Estimates, from a fitted model

# ML-estimated direct band-gap energy [eV]; ML-estimated melting point [kelvins]; ML-estimated highest phonon frequency ω_max [cm⁻¹]; ML-estimated Debye temperature Θ_D [K]; ML-estimated formation enthalpy [eV/atom]
AgV2PS10 is 1.73, 805, 630, 221, -0.51
Ti6Cu3H6S2O24 is 2.92, 1133, 2251, 458, -2.11
NaGaSe2 is 2.75, 1042, 262, 207, -1.02
CdIn4Se7 is 1.78, 1218, 235, 182, -0.64
In0.5Sn0.5S is 1.57, 971, 278, 218, -0.57
KFeTe2 is 0.75, 1003, 237, 158, -0.58
GeS0.72Se0.28 is 1.46, 870, 306, 252, -0.34
O3PrTl is 2.54, 1750, 562, 317, -2.28
CsCaAsS4 is 3.08, 999, 458, 197, -1.16
V0.96BiP0.04O4 is 2.96, 1227, 949, 307, -1.97
Cs6K3Yb2Bi3Br24 is 2.37, 851, 202, 119, -1.68
La1.6Bi0.4S3 is 1.93, 1723, 320, 272, -2.01
NaGa2AgPd3S10 is 1.94, 993, 441, 245, -0.56
SSiSe is 3.48, 939, 579, 187, -0.72
Mn3Cu4O10 is 1.44, 1303, 676, 457, -1.36
Zr3Cd2S8 is 2.13, 1582, 370, 267, -1.48